Formula & Symmetry & Case & Theory & Phonon thermal conductivity parallel to c [W/m·K] \\
\hline
triclinic AsTeSe$_2$ & P1 & at 300 K & ML-r²SCAN+rVV10 & 0.42 \\
monoclinic Ba$_2$CaAs$_2$ & P2$_1$/c & at 300 K & ML-r²SCAN+rVV10 & 0.88 \\
Sn$_{2}$V$_{3}$Sr$_{2}$FrO$_{14}$ & P4/mmm, No. 123 & at 300 K & ML-DFT-r2SCAN & 1.09 \\
rhombohedral NaNdS$_2$ & R$\bar{3}$m & at 300 K & ML-DFT-r2SCAN & 1.80 \\
Na2GeOS2 & P21/c & at 300 K & ML-DFT-r2SCAN & 1.51 \\
triclinic Zn$_2$RhTaO$_6$ & P1 & at 300 K & ML-DFT-r2SCAN & 5.4 \\
Na3LiP2O7 & C2221 & at 300 K & ML-DFT-r2SCAN & 0.92 \\
rhombohedral NdSI & R$\bar{3}$m & at 300 K & ML-r²SCAN+rVV10 & 0.60 \\
monoclinic Co$_2$(AsO$_4$)I & P2$_1$/m & at 300 K & ML-r²SCAN+U & 2.51 \\
hexagonal KHg$_2$O$_2$Cl & P6$_2$22 & at 300 K & ML-r²SCAN+rVV10 & 0.67 \\
CrGeO3(OH) & P21 & at 300 K & ML-DFT-r2SCAN & 23.8 \\
orthorhombic InGeP$_3$ & Pnma & at 300 K & ML-DFT-r2SCAN & 3.24 \\
orthorhombic Rb$_3$LiP$_2$O$_7$ & C222$_1$ & at 300 K & ML-DFT-r2SCAN & 0.70 \\
triclinic BaSnTeO$_6$ & P$\bar{1}$ & at 300 K & ML-DFT-r2SCAN & 3.48 \\
trigonal Sr$_3$Sc$_2$O$_6$ & P$\bar{3}$m1 & at 300 K & ML-r²SCAN+U & 3.6 \\
trigonal PaVSiO$_6$ & P312 & at 300 K & ML-DFT-r2SCAN & 9.0 \\